A fitted model's guesses.

ML-r2SCAN+rVV10 predicts that Al3Ta5Li5B3(010) (Cm) has a work function φ of 3.58 eV.
ML-DFT-PBEsol predicts that the (001) surface of V4Ga3Al2 (I4/m) has a work function φ of 4.24 eV.
ML-DFT-r2SCAN predicts that Bi8Rh5(100) (C2/m) has a work function φ of 4.08 eV.
ML-DFT-r2SCAN predicts that the (20-21) surface of Nb2Al3Ga12Ge5Ru18 (P-6m2) has a work function φ of 4.61 eV.
ML-DFT-r2SCAN gives Mn5S8(103) (P-4) a work function φ of 5.61 eV.
ML-DFT-r2SCAN predicts that the (1-10) surface of BaAs4P6Ir2Pb8 (P-1) has a work function φ of 4.05 eV.
ML-DFT-r2SCAN gives TlDy2(21-30) (P63/mmc) a work function φ of 3.45 eV.
ML-DFT-r2SCAN gives LaBaSi2(011) (Cmcm) a work function φ of 2.30 eV.